Q: What does ML-r2SCAN+rVV10 give for amorphous Si36S39Se25 (remark: a learned potential made the glass)?
A: The mean coordination is 2.7.

Task: estimate the ML-r2SCAN+rVV10 result for amorphous B49H33C18 at 1.984 g/cm³ (remark: a learned potential made the glass; the potential biases the coordination).
Answer: mean coordination 5.2